Within ML-hybrid DFT (HSE06), BNb2Se (P4mm) is found to have an estimated Eg of 0.00 eV. RbNa2Sc(PO4)2 (P42nm) was studied in ML-DD-r2SCANH with spin-orbit coupling, where its estimated Eg equals 8.82 eV. CuNaSe2 (Pnnm) was studied in ML-hybrid DFT (HSE06), where its estimated Eg equals 1.01 eV. BaAu3Rh4O12 (Pbam) was studied in ML-hybrid DFT (HSE06), where its estimated Eg equals 0.00 eV. Au3F12La (R-3c) was studied in ML-hybrid DFT (HSE06), where its estimated Eg equals 4.53 eV. Within ML-hybrid DFT (HSE06), C20H20EuN2O8 (P-1) is found to have an estimated Eg of 2.49 eV. Bi4La3ScSe4 (P2_13) was studied in ML-hybrid DFT (HSE06), where its estimated Eg equals 0.03 eV. Within ML-hybrid DFT (HSE06), CH4LaLiO7P2 (P1) is found to have an estimated Eg of 7.10 eV. Within ML-hybrid DFT (HSE06), AlB3Ge2La2Nb (P3m1) is found to have an estimated Eg of 0.00 eV. Within ML-hybrid DFT (HSE06), Ca2Hf5O12 (P1) is found to have an estimated Eg of 6.08 eV. Within ML-hybrid DFT (HSE06), H6I2N2Zn (C2) is found to have an estimated Eg of 4.32 eV. Hf4N2Zn (P6_3/mmc) was studied in ML-hybrid DFT (HSE06), where its estimated Eg equals 0.00 eV.